Machine-learning estimates for possibly hypothetical materials.

Pm-3m NiAl(110) on Fm-3m LiBr(100) / ML-r²SCAN+rVV10 with HSE06 band edges (remark: this method failed a lab check) / Schottky barrier Φ<sub>p</sub>: 2.6 eV
VI<sub>4</sub> (vanadium iodide) (space group P2<sub>1</sub>/c) / ML-r²SCAN+U+rVV10 shifted to the HSE06 gap / index of refraction at 589 nm: 2.7
ErCr<sub>6</sub>In<sub>8</sub>Ge<sub>6</sub>C<sub>6</sub> (space group P-43m) / ML-SCAN (remark: 4f moments left out) / J<sub>s</sub>: 0.03 T
Ba<sub>3</sub>Sr<sub>3</sub>Sn<sub>2</sub>Cl<sub>4</sub> (barium strontium tin chloride) (space group Pbcn) / ML-r²SCAN+SOC / VB spin splitting: 0.0 meV